# Predictions of a model fitted to DFT for real and hypothetical materials (not simulated directly)

compound, symmetry, system, functional, remark, result
FrK₂Sb, "Fm3̄m, no. 225", Ge(Sb), ML-r²SCAN with HSE06 band edges, further charges may be stable, E(0/-) - E_VBM 1.15 eV
SrCaTaAl4BiO12, P-1, -, ML-r2SCAN, -, high-frequency relative permittivity 3.47